Machine-learning estimates, not calculations

## hexagonal La2O3 (P-3m1), complex of Ag on the La site and C replacing a La atom
ML-predicted HSE06 results
binding energy (positive if they attract) (Ag_La(0) + C_La(+3) → Ag_La–C_La(+3)): 1 eV

## rhombohedral perovskite LaAlO3, F on the O sublattice and Ta at a site normally held by Al side by side
ML-HSE06 results
association energy for F_O(+1) + Ta_Al(0) → F_O–Ta_Al(+1): 0.2 eV

## wurtzite ZnO (P63mc), Fe at a site normally held by Zn and Hf on the Zn sublattice side by side
surrogate HSE06 results
binding energy of the +2 complex: 0.2 eV

## α-Al2O3, one Se atom in place of a host O atom adjacent to Mg on the Al sublattice
ML-predicted HSE06 results
pair binding energy (Mg_Al(-1) + Se_O(+2) → Mg_Al–Se_O(+1)): 1.35 eV

## rutile TiO2, F_O-Fe_Ti complex
ML-estimated HSE06 results
neutral-state association energy: 2.26 eV

## wurtzite AlN, Sn on Al's site next to interstitial C
ML-estimated HSE06 results
association energy for Sn_Al(-1) + C_i(-2) → Sn_Al–C_i(-3): 0.3 eV

## baddeleyite-type HfO2, iodine on the oxygen site next to a hydrogen atom at an interstitial site
estimated HSE06 results
binding energy (positive if they attract) (I_O(+3) + H_i(+1) → I_O–H_i(+4)): -0.23 eV

## zinc-blende CdTe (F-43m), extra Te atom between lattice sites directly beside Ge at a site normally held by Cd
ML-HSE06 results
pair binding energy (Ge_Cd(+2) + Te_i(0) → Ge_Cd–Te_i(+2)): 0.34 eV

## 4H-SiC, As on C's site next to interstitial O
surrogate HSE06 results
binding energy (positive if they attract) (As_C(+1) + O_i(-2) → As_C–O_i(-1)): 0.93 eV

## antiferrodistortive SrTiO3, Ti monovacancy next to Zr substituting for Sr
ML-predicted HSE06 results
binding energy (positive if they attract) (Fermi level at mid-gap): 0.62 eV

## zinc-blende GaSb (F-43m), single Li atom replacing Ga immediately neighbouring F on the Sb sublattice
estimated HSE06 results
binding energy (positive if they attract) (F_Sb(0) + Li_Ga(-2) → F_Sb–Li_Ga(-2)): 1.12 eV

## silicon, interstitial iron beside a C_i interstitial
ML-estimated HSE06 results
binding energy (positive if they attract) (C_i(-1) + Fe_i(0) → C_i–Fe_i(-1)): 1.47 eV